Learned estimates of DFT results for materials that may not exist (not simulated directly)

compound	symmetry	method	elastic constant (C66) [GPa]
Pt2SnFe2Ga	Pnma	ML-r2SCAN	47.0
TaFeAl6O8	Cmmm	ML-r2SCAN+U	84.5
CoPdC	P42/mmc	ML-r2SCAN	62.5
InRhTe4	C2/m	ML-r2SCAN+rVV10	15.2
C16H12F2HgY4O2	P-1	ML-r2SCAN+rVV10	22.8
La2SiO5	Cmc21	ML-r2SCAN	43.6
Sc3In4Ge6Pt2	P2/m	ML-r2SCAN	40.5
Ru4Mg5P6	Immm	ML-r2SCAN	58.8
Au10Pt4PdFe2Hf2	C2/m	ML-r2SCAN	62.7
Fe2La3O	Pbam	ML-r2SCAN+rVV10	24.4
Al2BiB28	Cmcm	ML-r2SCAN	155.1
Mo19Si5	Pmmm	ML-r2SCAN	128.9
ZrZn2O4	P4122	ML-r2SCAN and PBEsol+U	41.2
Ti2Zn10SiO5	C2/m	ML-r2SCAN+rVV10	41.5
Rh4CrMgSe2	P4/mmm	ML-r2SCAN	54.5
LiZnPt	Pm	ML-r2SCAN	54.9
Sc4GeSe3	I4/mmm	ML-r2SCAN	40.9
CuIn6Sb2P3S8	Cc	ML-r2SCAN	22.2
SrBiGd2O6	C2/c	ML-r2SCAN	41.8
Al2As2S6	C2/m	ML-r2SCAN+rVV10	19.1
Ti3Ga2B4IrRu7	Fmmm	ML-r2SCAN	133.3
AlIrTiO5	Pbam	ML-r2SCAN+U	104.3
CoLa4Sb8	Pmm2	ML-r2SCAN	43.1
Fe7Al2LaSr	Imm2	ML-r2SCAN	46.7
PdNiSr2O6	I4/m	ML-r2SCAN+U	57.0
Co2MgBaF8	P2/m	ML-r2SCAN+U	25.8
C14H24AuKP2O6Se2	P-1	ML-r2SCAN+rVV10	5.4
IrFeTbC2	Cm	ML-r2SCAN	62.8
Hf2AuSc	Cmme	ML-r2SCAN	48.7
Rh4Ag4Mg4La	C2/m	ML-r2SCAN	36.8
SnCoMgY2	P4/mmm	ML-r2SCAN	45.3
Ta2MnFeO6	P1	ML-r2SCAN+U	70.6